Approximate values from a learned model for materials that may not exist (not simulated directly):

With ML-DFT-HSE06, we obtain for bismuth iron sulfide (BiFeS$_3$) (R3c, no. 161) (remark: without LO-TO splitting) a highest-frequency Γ mode without LO–TO splitting of 354 cm^-1. Calculations on Sr$_2$CaMgAl$_2$F$_{14}$ (C2/c, no. 15) with ML-DFT-r2SCAN yield a B$_0$ of 73 GPa.